Formula & Space group & Theory & Hole effective mass [m_e] \\
\hline
Sr3GeSe4 & Pmmm & ML-r2SCAN+rVV10 & 0.6 \\
Ba$_3$ScBi$_3$ & Cmce, no. 64 & ML-r2SCAN+rVV10 & 0.9 \\
Li$_2$CuAs$_2$O$_7$ & C2/c, no. 15 & ML-r2SCAN & 12 \\
C$_{10}$H$_{13}$N$_5$OSe & I4mm, no. 107 & ML-r2SCAN+rVV10 & 6 \\
Mg$_3$PbO$_2$(InO$_3$)$_2$ & C2/m, no. 12 & ML-r2SCAN+U & 2.8 \\
Zn$_2$GaGeI$_3$ & Pmm2, no. 25 & ML-r2SCAN & 0.30 \\
Co$_2$TcTeO$_6$ & R3, no. 146 & ML-r2SCAN & 4 \\
AgP$_2$S$_8$ & P$\bar{1}$, no. 2 & ML-r2SCAN+rVV10 & 2.7 \\
PdZrF6 & C2/m & ML-r2SCAN+rVV10 & 17 \\
BaSeO$_3$ & R3m, no. 160 & ML-r2SCAN+U & 1.3 \\
Y$_3$CaAlS$_7$ & P6$_3$, no. 173 & ML-r2SCAN & 1.2 \\
B$_{27}$H$_{28}$AsI$_2$IrPd & P1, no. 1 & ML-r2SCAN+rVV10 & 11 \\